Values estimated by a neural network for known or invented materials

[ML-r²SCAN and HSE06] IrP3O9 (P2_1/c, no. 14): position of the strongest infrared absorption band = 985 cm^-1
[ML-r2SCAN meta-GGA] LiAuC2 (P-6m2, no. 187): position of the strongest infrared absorption band = 677 cm^-1